# Surrogate-model predictions for materials that may not exist (not first-principles results)

monolayer WSSe (Se side down) on HfSiS
functional: ML-r2SCAN+rVV10 with HSE06 band edges
remark: this method failed a lab check
electron barrier: 1.48 eV